Learned estimates of DFT results for materials that may not exist (not first-principles results):

Calculations on orthorhombic Co₂Sc₂O₃S₂ (Imm2) with ML-r2SCAN yield an isochoric specific heat at 298 K of 0.582 J/(g K).
Calculations on tetragonal Ba₄In₂Te₂Se₅ (P4/mbm) with ML-r²SCAN+rVV10 yield an isochoric specific heat at 298 K of 0.222 J/(g K).
With ML-r2SCAN, we obtain for tetragonal NaLiBe₂As₂ (P4/nmm) an isochoric specific heat at 298 K of 0.636 J/(g K).
With ML-r²SCAN+rVV10, we obtain for Rb2Sn3S4 (Fmmm) an isochoric specific heat at 298 K of 0.324 J/(g K).
With ML-r²SCAN+rVV10, we obtain for monoclinic BaMgAs₄ (Pm) an isochoric specific heat at 298 K of 0.306 J/(g K).
With ML-r2SCAN, we obtain for SmMoO4Cl (C2/m) an isochoric specific heat at 298 K of 0.400 J/(g K).
With ML-r2SCAN, we obtain for monoclinic Sr₃Al₂N₄ (C2/c) an isochoric specific heat at 298 K of 0.470 J/(g K).
Calculations on hexagonal NaTaN₂ (P-62m) with ML-r2SCAN yield an isochoric specific heat at 298 K of 0.328 J/(g K).
Calculations on tetragonal MgBeTe₂ (I-42d) with ML-r²SCAN+rVV10 yield an isochoric specific heat at 298 K of 0.309 J/(g K).
With ML-r²SCAN+rVV10, we obtain for orthorhombic Ge₂FeSnSe₄ (Pmn2₁) an isochoric specific heat at 298 K of 0.299 J/(g K).
Calculations on tetragonal Nd₅Y₅HfSi₃N₆ (P4/mmm) with ML-r2SCAN yield an isochoric specific heat at 298 K of 0.297 J/(g K).
Calculations on hexagonal TiMgSn (P-62m) with ML-r2SCAN yield an isochoric specific heat at 298 K of 0.368 J/(g K).
Calculations on monoclinic Ca₂AlOsO₆ (P2₁/c) with ML-r2SCAN yield an isochoric specific heat at 298 K of 0.479 J/(g K).
Calculations on Cd4Ge6Te6Se3S (I-42m) with ML-r²SCAN+rVV10 yield an isochoric specific heat at 298 K of 0.250 J/(g K).
With ML-r²SCAN+rVV10, we obtain for monoclinic Ba₂Zr₆In₁₀NCl₃₅ (Cm) an isochoric specific heat at 298 K of 0.388 J/(g K).
With ML-r²SCAN+rVV10, we obtain for Ge2TiSe3 (P21/m) an isochoric specific heat at 298 K of 0.331 J/(g K).
Calculations on cubic Rb₂ThTeO₆ (Fm-3m) with ML-r2SCAN yield an isochoric specific heat at 298 K of 0.322 J/(g K).
With ML-r2SCAN, we obtain for rhombohedral SiAlF₂ (R-3m) an isochoric specific heat at 298 K of 0.873 J/(g K).
Calculations on FeSiPt5S10 (P-1) with ML-r2SCAN yield an isochoric specific heat at 298 K of 0.266 J/(g K).
Calculations on rhombohedral Mg₂SSe (R3m) with ML-r²SCAN+rVV10 yield an isochoric specific heat at 298 K of 0.560 J/(g K).
Calculations on monoclinic Sc₄Ge₃Si (P2₁/m) with ML-r2SCAN yield an isochoric specific heat at 298 K of 0.433 J/(g K).
With ML-r2SCAN, we obtain for Mg2Al2Po5 (P-3m1) an isochoric specific heat at 298 K of 0.191 J/(g K).
Calculations on trigonal SrSc₂Si₂O₈ (P-3c1) with ML-r2SCAN yield an isochoric specific heat at 298 K of 0.621 J/(g K).
With ML-r2SCAN, we obtain for Cd4MgS5 (I-4m2) an isochoric specific heat at 298 K of 0.361 J/(g K).
Calculations on orthorhombic CaSO₄ (Cmce) with ML-r2SCAN yield an isochoric specific heat at 298 K of 0.719 J/(g K).
With ML-r²SCAN+U+rVV10, we obtain for hexagonal Fr₃Cr₂Br₉ (P6₃/mmc) an isochoric specific heat at 298 K of 0.235 J/(g K).
With ML-r2SCAN, we obtain for hexagonal BaAlGe (P-6m2) an isochoric specific heat at 298 K of 0.297 J/(g K).
Calculations on cubic InHgTeBr₃ (Fd-3m) with ML-r²SCAN+rVV10 yield an isochoric specific heat at 298 K of 0.213 J/(g K).
With ML-r2SCAN, we obtain for orthorhombic BaSrSiO₄ (P2₁2₁2₁) an isochoric specific heat at 298 K of 0.416 J/(g K).
Calculations on beta-HfNCl with ML-r²SCAN+rVV10 yield an isochoric specific heat at 298 K of 0.262 J/(g K).
With ML-r2SCAN, we obtain for orthorhombic Y₆Ge₄SiTe (Cmcm) an isochoric specific heat at 298 K of 0.291 J/(g K).
With ML-r2SCAN, we obtain for YAuIn (F-43m) an isochoric specific heat at 298 K of 0.182 J/(g K).